Read every value below as a machine-learned estimate of what the stated method would give, not as a calculation or measurement. Some random noise has been added.

ML-estimated r2SCAN+rVV10 predicts the separation energy per unit area (after relaxation, impurity kept on the side that minimizes the energy) for RuAl(110) in contact with Hf-ended SrHfO3(101) (orthorhombic perovskite structure) across an interface containing N at an areal density of 10.5 nm^-2 (remark: this method failed a lab check: a work of adhesion's change between two substrates) to be 1.2 J/m2.
The ML-estimated r2SCAN+rVV10 prediction for the relaxed adhesion energy (work per area to split the interface, minimized over which surface keeps the impurity) of a film of Pt(111) on rhenium trioxide-type ReO3(110) with an amount of B equivalent to 0.83 ML at the interface (remark: this method has passed no lab check, and failed one on pairs that react) is about 1.7 J/m².
Here the relaxed separation work for CuPd(110) deposited over O at an areal density of 5.9 nm^-2 on rutile-type IrO2(100) (remark: this method has passed no lab check, and failed one on pairs that react) is given by ML-estimated r2SCAN+rVV10 as 2.09 J/m².
The ML-estimated r2SCAN number for the work of separation after relaxation of Sb(0001) in contact with MnP-type NiSi(011) across an interface containing H at a dose of 6.0e14 cm^-2 (remark: not checked against measurements) is 0.1 J/m2.
Modelling Au(111) in contact with SrMoO4(001) (scheelite structure) across an interface containing H at an areal density of 13.8 nm^-2 (remark: this method failed a lab check: a work of adhesion's change between two substrates) with ML-estimated r2SCAN+rVV10, one finds that the relaxed work of separation is 0.3 J/m².
Here the relaxed work of separation (impurity left on the energetically preferred surface) for the NiAl(110)-on-VSi2(11-21) (C40 structure) interface carrying 3.8 atoms of H per square nanometre (remark: this method has passed no lab check, and failed one on pairs that react) is given by ML-estimated r2SCAN+rVV10 as 2.3 J/m2.
The relaxed work of separation (impurity left on the energetically preferred surface) that ML-estimated r2SCAN assigns to Pt(001) deposited over an amount of Si equivalent to 0.89 ML on Sr-ended SrHfO3(101) (orthorhombic perovskite structure) (remark: not checked against measurements) is 1.40 J/m².
The predicted work of separation (relaxed separated slabs minus the joined interface, per unit area, with the impurity on its preferred side) for the Pd(001)/C-ended WC(0001) (tungsten carbide structure) stack with 3.4e14 C atoms per square centimetre between the layers (remark: this method has passed no lab check, and failed one on pairs that react), using ML-estimated r2SCAN+rVV10, is 3.2 J/m².
ML-estimated r2SCAN puts the relaxed work of adhesion for the Nb(110)/SnO2(100) (rutile structure) junction incorporating a sheet density of 2.2e14 S atoms per cm² (remark: not checked against measurements) at 2.92 J/m².
ML-estimated r2SCAN+rVV10 | the Pd(001)-on-rutile-type RuO2(101) interface carrying B at 2/3 monolayer coverage (remark: this method has passed no lab check, and failed one on pairs that react) | relaxed separation work | 2.8 J/m²
Within the ML-estimated r2SCAN approximation, the work of separation for a layer of Fe(110) on a substrate of NiGe(011) (MnP structure) with an amount of B equivalent to 1/3 ML sandwiched between them (remark: not checked against measurements) takes the value about 3.1 J/m2.
At the ML-estimated r2SCAN level, the work of separation after relaxation for the interface between Cr(110) and N-ended Ti3AlN(001) (antiperovskite structure) containing H at 0.88 monolayer coverage (remark: not checked against measurements) is about 2.4 J/m².
Based on ML-estimated r2SCAN, the film-substrate work of separation (including relaxation, with the impurity remaining on the surface where it is more stable) for Ru-ended caesium chloride-type RuSi(111) covered first with a sheet density of 4.3e14 S atoms per cm² and then with Nb(110) (remark: not checked against measurements) is estimated at 2.1 J/m².
Evaluating the work of separation (relaxed separated slabs minus the joined interface, per unit area, with the impurity on its preferred side) for the Pd(111)/ZrO2(001) (tetragonal zirconia structure) boundary decorated with O at 0.33 monolayer coverage (remark: this method failed a lab check: a work of adhesion's change between two substrates) with ML-estimated r2SCAN+rVV10 gives about 0.81 J/m2.
